IVBr4 (R-3m) by ML-r2SCAN+U+rVV10 -> electron band mass 2.05 mₑ
RbRhMo2O8 (P-3m1) by ML-r2SCAN+rVV10, without spin-orbit coupling, over all directions -> electron band mass 2.56 mₑ